Values estimated by a neural network for real and hypothetical materials.

ML-r2SCAN+rVV10 run on In2(Si2O4)(TeO3)2·4H2O (P-1) finished: estimated band gap = 3.82 eV